formula; symmetry; system; functional; remark; result
Na(110) on NiSi2(111) (fluorite structure); -; -; ML-r²SCAN+rVV10; this method failed a lab check; work of separation 1.4 J/m2
junction between Al0.625Ga0.375As0.875Sb0.125 and In0.3125Al0.5Ga0.1875As, pseudomorphic on Si(001); -; -; ML-HSE06 + spin-orbit coupling; this method failed a lab check; CBO (second layer relative to the first layer) 0.0 eV
Rh(111)/monolayer Bi2Se3; -; -; ML-r²SCAN+rVV10 with HSE06 band edges; this method failed a lab check; ΦBn -0.7 eV
BaPbRhO4; Imma; (101) surface; ML-DFT (r2SCAN); -; surface energy γ 0.6 J/m2
Na4BaCl6; R-3c; (11-20) surface; ML-DFT (r2SCAN); -; IP 6.8 eV
magnesium in hexagonal close-packed cobalt at 450 K; -; -; ML-DFT (r2SCAN); -; free energy change per solute atom on segregation from the bulk to grain boundaries -0.5 eV
Cu6BePbS8; F-43m; -; ML-hybrid DFT (HSE06); -; predicted energy gap 0.0 eV
RaTlOF6; P-3m1; -; ML-evGW0; -; predicted energy gap 5.2 eV
RuOs; P-6m2; (30-31) surface; ML-DFT (r2SCAN); -; surface energy γ 3.5 J/m2
hexagonal MoTe2(0001)/monoclinic Ag2SiS3(001) interface; -; -; ML-r²SCAN+rVV10 with HSE06 band edges; -; VBO (film relative to the substrate) 0.5 eV
Bi2Te2S; R-3m; (0001) surface; ML-RPBE; -; DFT (RPBE) adsorption energy for N* 2.4 eV
Zn3BeTe4; P-43m; Ga on Be's site; ML-DD-RSH-CAM; further charges may be stable; transition level ε(0/−) measured from the VBM 2.3 eV
Ni2In3 on Cd2SeTe(001); -; -; ML-DFT (r2SCAN); -; interfacial energy per unit area (γ_int) 0.7 J/m2
Sr2PdSb3; Pmm2; -; ML-DFT (r2SCAN); -; electron-phonon resistivity at 300 K 69 μΩ·cm
PtSb/Si(111) Schottky junction, with segregated Bi; -; -; ML-r²SCAN with HSE06 band edges; this method failed a lab check; ΦBn 0.6 eV
a-Al2O3 with a Cu3Ti overlayer; -; -; ML-DFT (r2SCAN); "a learned potential made the glass; this method failed a lab check"; metal gate effective work function 4.0 eV
Ra2Ta5O9; P4/mmm; -; ML-r²SCAN+U; -; bulk elastic modulus 204 GPa
Sr2Pd5Nb10O32; P1; -; ML-DFT (r2SCAN); -; predicted energy gap 1.0 eV
amorphous SiO2/HfO2 with an oxide layer of 75% Yb and 25% Tm; -; -; ML-DFT (r2SCAN); "a learned potential made the glass; this method failed a lab check; the HfO2 is largely crystalline"; change in threshold voltage -0.26 V
Sr5V3O13; P6_3/m; -; ML-DFT (r2SCAN); -; average linear thermal expansivity at T = 300 K 11 ×10⁻⁶ K⁻¹
C12H12O4; C2/m; (001) surface; ML-RPBE; -; DFT (RPBE) adsorption energy for O* 2.4 eV
InAlSb2; P-4m2; Si_Al center; ML-r²SCAN+rVV10 with HSE06 band edges; further charges may be stable; transition level ε(+/0) measured from the VBM 1.2 eV
Zr14.9Hf11.5Y8.3O65.3 glass; -; -; ML-r²SCAN with HSE06's shift; "a learned potential made the glass; this method failed a lab check"; predicted optical gap E_opt from Tauc extrapolation 5.2 eV
ZrFe10Si2; Immm; Si diffusing interstitially, path: the easiest; ML-r²SCAN on a learned potential's paths; -; migration barrier 1.0 eV